Output of a DFT surrogate for materials that may not exist (not first-principles results).

We ran ML-DFT-r2SCAN on monoclinic Bi<sub>6</sub>MoO<sub>9</sub>Cl<sub>6</sub> (space group No. 12) and found that its static dielectric constant is 50.8.

We ran ML-DFT-r2SCAN on the (11-20) surface of MgCd3(CO3)4 (space group R-3) and found that its surface energy is 0.73 J/m2.

We ran ML-r2SCAN+rVV10 on Ni(111)/calcium hexaboride-type LaB<sub>6</sub>(111) (remark: this method failed a lab check) and found that its work of separation is 2.85 J/m².

When non-crystalline Ta<sub>0.71</sub>Al<sub>0.29</sub>O<sub>1.894</sub>N<sub>0.21</sub> is calculated with ML-DFT-r2SCAN (remark: a learned potential made the glass), the formation energy is -2.74 eV/atom.